Output of a DFT surrogate for known or invented materials (not calculations).

At the ML-r²SCAN+D3 level, melt-quenched amorphous Ge–Sb–Se–S (10 at.% Ge, 10 at.% Sb, 6 at.% Se and 74 at.% S) (remark: a learned potential made the glass) shows a formation energy of -0.07 eV/atom.

According to ML-r²SCAN+D3, melt-quenched amorphous Ge–As–S (25 at.% Ge, 13 at.% As and 62 at.% S) (remark: a learned potential made the glass) has a formation energy of -0.21 eV/atom.

According to ML-r²SCAN, melt-quenched amorphous Al0.34Mg0.33Sc0.33Ox (remark: a learned potential made the glass) has a formation energy of -3.20 eV/atom.

According to ML-r²SCAN, amorphous Te67La33 oxynitride with 20% N (remark: a learned potential made the glass) has a formation energy of -1.83 eV/atom.

According to ML-r²SCAN, amorphous Al40Ta22Si22Y16 oxide (remark: a learned potential made the glass) has a formation energy of -3.15 eV/atom.

According to ML-r²SCAN+D3, melt-quenched amorphous Ga–Te–Se–S (14 at.% Ga, 26 at.% Te, 23 at.% Se and 37 at.% S) (remark: a learned potential made the glass) has a formation energy of -0.17 eV/atom.

At the ML-r²SCAN level, melt-quenched amorphous Sr0.68Mg0.19Si0.09Y0.04Ox (remark: a learned potential made the glass) shows a formation energy of -2.95 eV/atom.

According to ML-r²SCAN, melt-quenched amorphous Ge-Sc-O-N (cation ratio Ge:Sc = 67:33, N/(N+O) = 0.11) (remark: a learned potential made the glass) has a formation energy of -2.36 eV/atom.

According to ML-r²SCAN+D3, melt-quenched amorphous Ge–Si–S (14 at.% Ge, 18 at.% Si and 68 at.% S) (remark: a learned potential made the glass) has a formation energy of -0.45 eV/atom.

At the ML-r²SCAN level, melt-quenched amorphous SrSiScOx (Sr:Si:Sc = 76:18:6) (remark: a learned potential made the glass) shows a formation energy of -3.08 eV/atom.

At the ML-r²SCAN+D3 level, melt-quenched amorphous In–Ge–Se (11 at.% In, 21 at.% Ge and 68 at.% Se) (remark: a learned potential made the glass) shows a formation energy of -0.27 eV/atom.

At the ML-r²SCAN level, melt-quenched amorphous Mg0.47Al0.38Ti0.15Ox (remark: a learned potential made the glass) shows a formation energy of -3.01 eV/atom.

According to ML-r²SCAN, amorphous Si68La22Ta10 oxide (remark: a learned potential made the glass) has a formation energy of -3.10 eV/atom.

According to ML-r²SCAN+D3, melt-quenched amorphous Si–Sb–Te–Se (8 at.% Si, 10 at.% Sb, 24 at.% Te and 58 at.% Se) (remark: a learned potential made the glass) has a formation energy of -0.09 eV/atom.

At the ML-r²SCAN+D3 level, amorphous Ge37Te54Se9 (remark: a learned potential made the glass) shows a formation energy of 0.03 eV/atom.

At the ML-r²SCAN+D3 level, melt-quenched amorphous Ga–Ge–Si–Te (5 at.% Ga, 22 at.% Ge, 11 at.% Si and 62 at.% Te) (remark: a learned potential made the glass) shows a formation energy of 0.01 eV/atom.